# Approximate values from a learned model (not simulated directly)

Formula	Theory	Remark	Result
amorphous Al0.78Ta0.22Ox	ML-r²SCAN	a learned potential made the glass	estimated gap with tail states 3.93 eV
amorphous Ge0.5Al0.29La0.21O1.75	ML-r²SCAN	a learned potential made the glass	estimated gap with tail states 3.87 eV
melt-quenched amorphous Si₀.₃₅La₀.₃₃Al₀.₃₂O₁.₆₇₅	ML-r²SCAN	a learned potential made the glass	estimated gap with tail states 4.39 eV
amorphous silicon aluminum oxynitride (Si0.72Al0.28O1.353N0.338)	ML-HSE06	a learned potential made the glass	estimated gap with tail states 4.93 eV
amorphous Al22Se59Te19	ML-r²SCAN+D3	a learned potential made the glass	estimated gap without tail states 1.27 eV
amorphous La0.49Si0.34Y0.17O1.67	ML-r²SCAN	a learned potential made the glass	estimated gap with tail states 4.40 eV
amorphous S0.56Ga0.22As0.13Ge0.09	ML-HSE06	a learned potential made the glass	estimated gap without tail states 2.68 eV
amorphous silicon aluminum strontium oxynitride (Si0.62Al0.29Sr0.09O1.513N0.168)	ML-r²SCAN	a learned potential made the glass	estimated gap with tail states 3.92 eV
amorphous Sb29Ge15Ta17Ca25Se14	ML-r²SCAN+D3	a learned potential made the glass	estimated gap without tail states 1.89 eV
amorphous Sb12Ga2Te73Se13	ML-HSE06	a learned potential made the glass	estimated gap without tail states 1.16 eV
amorphous Al0.55Y0.23Si0.16Sc0.06O1.58	ML-HSE06	a learned potential made the glass	estimated gap with tail states 5.47 eV
amorphous Sb94La6 oxynitride with 30% N	ML-HSE06	a learned potential made the glass	estimated gap with tail states 2.66 eV
amorphous Ge11Ga11Se78	ML-r²SCAN+D3	a learned potential made the glass	estimated gap without tail states 1.49 eV
amorphous tantalum silicon oxynitride (Ta0.58Si0.42O1.292N0.665)	ML-HSE06	a learned potential made the glass	estimated gap with tail states 3.22 eV
melt-quenched amorphous SiLaScYOx (Si:La:Sc:Y = 70:12:10:8)	ML-r²SCAN	a learned potential made the glass	estimated gap with tail states 4.51 eV
amorphous U51Si27Al16La6 oxide	ML-r²SCAN	a learned potential made the glass	estimated gap with tail states 2.85 eV